Output of a DFT surrogate for possibly hypothetical materials:

ML-r2SCAN+rVV10 run on SrGa2Se2S2 (space group Cccm, no. 66), T/K = 300 finished: lattice thermal conductivity in 100 nm grains = 2.0 W/(m K)